Approximate values from a learned model for real and hypothetical materials:

ML-r²SCAN run on BiF3 (space group Pnma), at 300 K finished: lattice thermal conductivity in 100 nm grains = 1.54 W/(m K)
ML-r²SCAN run on La12Al6Zn (space group Im-3, no. 204) finished: hydrostatic bulk modulus = 35 GPa
ML-r2SCAN+rVV10 run on TeO3 (space group P21/m, no. 11), 300 K finished: median lifetime (heat carriers) = 22.4 ps
ML-r²SCAN run on Lu3AlO6 (space group R-3, no. 148) finished: reflectance below the gap = 0.100
ML-r2SCAN+rVV10 run on Y6WSe2 (space group P-62m) finished: reflectance (550 nm) = 49.8 %
ML-r²SCAN run on V9Fe2SbS4 (space group P6/mmm, no. 191) (remark: probably metallic, and in good metals electrons carry most of the heat) finished: minimum lattice thermal conductivity = 1.20 W/(m K)
ML-r2SCAN+rVV10 shifted to the HSE06 gap run on Rb2MgAt4 (space group I4/mmm) finished: direct absorption at 589 nm = 0.0 per μm
ML-r²SCAN run on DyAg2In (space group Fm-3m) finished: absorption of a small sphere in water (700 to 1350 nm) = 5.90 μm²/μm³